Throughout this document, values are a machine-learned model's estimates of what the named functional would produce, not calculations or measurements. Some random noise has been added.

For the work of adhesion (energy per area to part the interface into relaxed surfaces, leaving the impurity where the energy is lower) of Au(001) on rutile-type IrO2(110) with 0.89 ML of B between them (remark: this method has passed no lab check, and failed one on pairs that react), ML-r2SCAN+rVV10 yields 2.3 J/m2.
Our ML-r2SCAN+rVV10 estimate of the work of separation (relaxed separated slabs minus the joined interface, per unit area, with the impurity on its preferred side) for Ni(001) on TiO2-ended cubic perovskite-type SrTiO3(001) with 0.62 ML of Mn where the two meet (remark: this method failed a lab check: a work of adhesion's change between two substrates) is about 2.7 J/m2.
Turning to the Pt(001)/rutile-type RuO2(100) boundary decorated with H impurities at 8.4e14 cm⁻² (remark: this method has passed no lab check, and failed one on pairs that react), the ML-r2SCAN+rVV10 work of adhesion (energy per area to part the interface into relaxed surfaces, leaving the impurity where the energy is lower) amounts to 1.32 J/m².
When Cd(0001) on V-ended SrVO3(001) (cubic perovskite structure) with 1.3e15 atoms/cm² of C trapped beneath the film (remark: this method has passed no lab check, and failed one on pairs that react) is treated with ML-r2SCAN+rVV10, the interfacial work of separation (both surfaces relaxed, impurity retained by the one that binds it more strongly) is 0.6 J/m2.
The value we adopt for the ML-r2SCAN+rVV10 film-substrate work of separation (including relaxation, with the impurity remaining on the surface where it is more stable) of the Cu(111)/YF3(010) (β-YF3 structure) boundary decorated with 5.4e14 atoms/cm² of N (remark: this method failed a lab check: a work of adhesion's change between two substrates) is about 0.7 J/m².
Note on the Y(0001)-on-YF3(010) (β-YF3 structure) interface carrying 10.8 Cr atoms per square nanometre (remark: this method failed a lab check: a work of adhesion's change between two substrates): relaxed work of separation (cost per unit area of detaching the film, with the impurity on the more favourable face) with ML-r2SCAN+rVV10 is 0.8 J/m2.
The ML-r2SCAN+rVV10 number for the relaxed work of separation (impurity left on the energetically preferred surface) of an overlayer of Au(001) on ζ-Fe2N-type W2C(101) with 5.9 C atoms per square nanometre at the buried interface (remark: this method has passed no lab check, and failed one on pairs that react) is about 1.89 J/m2.
The relaxed work of adhesion for Au(111) bonded to TaSi2(11-21) (C40 structure) with a sheet density of 1.3e15 H atoms per cm² in between (remark: this method has passed no lab check, and failed one on pairs that react), according to ML-r2SCAN+rVV10, is 1.21 J/m2.
